Surrogate-model predictions

Crystal  Symmetry  System  Theory  Remark  Result
theta-aluminum(III) oxide  -  potassium–strontium complex (K_i–Sr_Al)  estimated HSE06 hybrid DFT  shallow levels aren't counted  transition level above valence band (+2/+1) 0.34 eV
monoclinic hafnium zirconate  Pc, no. 7  tantalum–phosphorus complex (Ta_Hf–P_O), ordered mixed crystal  ML-HSE06 hybrid DFT  shallow levels aren't counted  transition level above valence band (-1/-2) 4.95 eV
monoclinic HfO2  P21/c  Ca on Hf's site next to Ca on Hf's site  estimated HSE06 hybrid DFT  shallow levels aren't counted  transition level above valence band (-2/-4) 2.04 eV
rhombohedral perovskite lanthanum aluminium oxide  -  germanium–boron complex (Ge_La–B_La)  ML-predicted HSE06 hybrid DFT  shallow levels aren't counted  transition level above valence band (-1/-3) 4.46 eV
wurtzite beryllium monoxide  -  fluorine–silicon complex (F_i–Si_Be)  ML-HSE06 hybrid DFT  shallow levels aren't counted  transition level above valence band (+1/-1) 6.76 eV
beta-Ga2O3  C2/m  Ba on Ga's site next to In on Ga's site  estimated HSE06 hybrid DFT  shallow levels aren't counted  transition level above valence band (+1/0) 0.96 eV
β-Si3N4  P63/m  interstitial Be next to interstitial H  estimated HSE06 hybrid DFT  shallow levels aren't counted  transition level above valence band (+3/+1) 1.17 eV
diamond-cubic Ge  Fd-3m  Se on Ge's site next to interstitial C  estimated HSE06 hybrid DFT  shallow levels aren't counted  transition level above valence band (+1/0) 0.4 eV
h-boron nitride  P6_3/mmc, no. 194  yttrium–tin complex (Y_B–Sn_B)  estimated HSE06 hybrid DFT  shallow levels aren't counted  transition level above valence band (+2/+1) 0.45 eV
α-quartz SiO2  P3221  P on Si's site next to interstitial N  ML-estimated HSE06 hybrid DFT  shallow levels aren't counted  transition level above valence band (+1/0) 2.09 eV
C-type scandium sesquioxide  -  chromium–chromium complex (Cr_i–Cr_i)  estimated HSE06 hybrid DFT  shallow levels aren't counted  transition level above valence band (+3/+2) 2.56 eV
zinc-blende SiGe  -  iron–vacancy complex (Fe_i–Vac_Si), ordered mixed crystal  ML-HSE06 hybrid DFT  shallow levels aren't counted  transition level above valence band (0/-1) 0.58 eV